Estimated by a model fitted to DFT

ML-predicted HSE06 hybrid DFT predicts that the scandium-chlorine pair (Sc_{Ga}–Cl_{i}) in beta-gallia (C2/m) has an E_bind for neutral defects (energy released on pairing) of 0.37 eV.
ML-estimated r2SCAN meta-GGA gives diffusion of the Sn_{Au}-Va_{Au} complex in fcc gold a migration barrier of 0.66 eV.
ML-estimated HSE06 hybrid DFT predicts that the hafnium-potassium pair (Hf_{Zr}–K_{Zr}) in monoclinic zirconium oxide (remark: shallow levels aren't counted) has a (+/-) thermodynamic transition level above the valence band edge of 1.03 eV.
ML-HSE06 hybrid DFT gives the nitrogen-niobium pair (N_{O}–Nb_{Si}) in quartz (silicon(IV) oxide) (P3_221) (remark: shallow levels aren't counted) a (0/-) thermodynamic transition level above the valence band edge of 6.44 eV.
estimated HSE06 hybrid DFT gives an aluminum–lanthanum divacancy (Va_{Al}–Va_{La}) in rhombohedral lanthanum aluminum oxide (remark: shallow levels aren't counted) a (3-/4-) thermodynamic transition level above the valence band edge of 1.61 eV.
surrogate HSE06 hybrid DFT gives the carbon-iron pair (C_{O}–Fe_{Al}) in α-aluminium oxide (remark: shallow levels aren't counted) a (2-/3-) thermodynamic transition level above the valence band edge of 5.89 eV.
surrogate HSE06 hybrid DFT predicts that Sc on Sn's site next to Zn on Sn's site in rutile SnO2 (P42/mnm) (remark: shallow levels aren't counted) has a (2-/3-) thermodynamic transition level below the conduction band edge of 0.7 eV.
ML-HSE06 hybrid DFT gives the tantalum-chromium pair (Ta_{La}–Cr_{i}) in hexagonal lanthanum(III) oxide (P-3m1) an E_bind for n-type limit, EF = Ec (energy released on pairing) of 0.88 eV.
ML-HSE06 hybrid DFT gives the gallium-silicon pair (Ga_{Ti}–Si_{Sr}) in antiferrodistortive strontium titanium oxide (remark: shallow levels aren't counted) a (+/-) thermodynamic transition level above the valence band edge of 3.07 eV.
ML-predicted HSE06 hybrid DFT gives the chlorine-silicon pair (Cl_{O}–Si_{Y}) in cubic yttrium(III) oxide (Ia-3) an E_bind for Cl_{O}⁻ + Si_{Y}²⁻ -> (Cl_{O}-Si_{Y})³⁻ (energy released on pairing) of 1.69 eV.
surrogate r2SCAN meta-GGA predicts that S_{i} migration in zincblende gallium(III) antimonide (charge state +2) has a migration barrier of 0.97 eV.
estimated HSE06 hybrid DFT gives Hf on Zn's site next to interstitial H in wurtzite ZnO (P63mc) (remark: shallow levels aren't counted) a (3+/+) thermodynamic transition level below the conduction band edge of 0.25 eV.
estimated HSE06 hybrid DFT gives the carbon-tantalum pair (C_{As}–Ta_{Ga}) in zincblende gallium monoarsenide (F-43m) an E_bind for C_{As}⁻ + Ta_{Ga}⁺ -> (C_{As}-Ta_{Ga})⁰ (energy released on pairing) of 0.41 eV.
surrogate HSE06 hybrid DFT predicts that Nb on Hf's site next to Re on Hf's site in HfO2 (Pca21) (remark: shallow levels aren't counted) has a (4+/3+) thermodynamic transition level above the valence band edge of 2.13 eV.
ML-predicted HSE06 hybrid DFT gives the beryllium-nitrogen pair (Be_{Al}–N_{i}) in zincblende aluminium arsenide (F-43m) (remark: shallow levels aren't counted) a (-/2-) thermodynamic transition level above the valence band edge of 1.51 eV.
ML-estimated HSE06 hybrid DFT predicts that the lithium-silicon pair (Li_{Ga}–Si_{N}) in hexagonal gallium mononitride (remark: shallow levels aren't counted) has a (3+/2+) thermodynamic transition level above the valence band edge of 1.31 eV.
ML-estimated r2SCAN meta-GGA gives Ga_{i} migration in zincblende zinc telluride (charge state +1) a migration barrier of 0.97 eV.
ML-predicted HSE06 hybrid DFT predicts that the copper-nitrogen pair (Cu_{i}–N_{i}) in diamond cubic elemental silicon (remark: shallow levels aren't counted) has a (2+/+) thermodynamic transition level above the valence band edge of 0.01 eV.
surrogate HSE06 hybrid DFT predicts that Cd migration by the vacancy mechanism in InP (F-43m) (zinc-blende, on In's site, paired with a vacancy of In, charge -4) has a migration barrier of 1.9 eV.
ML-predicted HSE06 hybrid DFT gives the yttrium-iron pair (Y_{Zn}–Fe_{i}) in sphalerite zinc monoselenide an E_bind for Y_{Zn}⁺ + Fe_{i}⁰ -> (Y_{Zn}-Fe_{i})⁺ (energy released on pairing) of 0.17 eV.
surrogate r2SCAN meta-GGA predicts that diffusion of the Ti_{C}-Va_{C} complex in 3C-carborundum (charge state +1) has a migration barrier of 6.25 eV.
ML-HSE06 hybrid DFT predicts that the tantalum-iron pair (Ta_{Ga}–Fe_{i}) in cubic gallium monophosphide has an E_bind for Ta_{Ga}⁺ + Fe_{i}⁰ -> (Ta_{Ga}-Fe_{i})⁺ (energy released on pairing) of 0.4 eV.
ML-estimated HSE06 hybrid DFT gives the gallium-chromium pair (Ga_{O}–Cr_{i}) in bixbyite indium sesquioxide (remark: shallow levels aren't counted) a (5+/2+) thermodynamic transition level above the valence band edge of 1.17 eV.
ML-predicted HSE06 hybrid DFT gives interstitial Be next to interstitial C in zinc-blende SiGe (F-43m) (an ordered alloy) an E_bind for Be_{i}⁰ + C_{i}⁰ -> (Be_{i}-C_{i})⁰ (energy released on pairing) of 1.83 eV.
estimated HSE06 hybrid DFT predicts that the magnesium-strontium pair (Mg_{Zn}–Sr_{Zn}) in indium gallium zinc oxide (P2/m) (ordered alloy phase) (remark: shallow levels aren't counted) has a (+/0) thermodynamic transition level below the conduction band edge of 2.79 eV.
estimated HSE06 hybrid DFT predicts that I on O's site next to interstitial Ni in MgO (Fm-3m) has an E_bind for I_{O}⁺ + Ni_{i}⁺ -> (I_{O}-Ni_{i})²⁺ (energy released on pairing) of -0.17 eV.
ML-estimated HSE06 hybrid DFT gives the germanium-tellurium pair (Ge_{Si}–Te_{N}) in beta-trisilicon tetranitride (P6_3/m) an E_bind for Ge_{Si}⁰ + Te_{N}⁻ -> (Ge_{Si}-Te_{N})⁻ (energy released on pairing) of 2.21 eV.
estimated HSE06 hybrid DFT predicts that the carbon-scandium pair (C_{Mo}–Sc_{Mo}) in molybdenite (molybdenum(IV) sulfide) (P6_3/mmc) has an E_bind for neutral defects (energy released on pairing) of 0.79 eV.
estimated HSE06 hybrid DFT gives Co_{i} migration in diamond-cubic germanium (charge state +2) a migration barrier of 0.47 eV.
ML-estimated HSE06 hybrid DFT gives the phosphorus-nickel pair (P_{Al}–Ni_{i}) in wurtzite aluminium nitride (P6_3mc) an E_bind for P_{Al}²⁺ + Ni_{i}²⁺ -> (P_{Al}-Ni_{i})⁴⁺ (energy released on pairing) of -2.14 eV.
surrogate HSE06 hybrid DFT gives the barium-fluorine pair (Ba_{Si}–F_{O}) in zircon-type ZrSiO4 (remark: shallow levels aren't counted) a (0/-) thermodynamic transition level above the valence band edge of 2.22 eV.
ML-HSE06 hybrid DFT predicts that the chlorine-nitrogen pair (Cl_{i}–N_{i}) in α-tin(II) oxide has an E_bind for neutral defects (energy released on pairing) of 1.64 eV.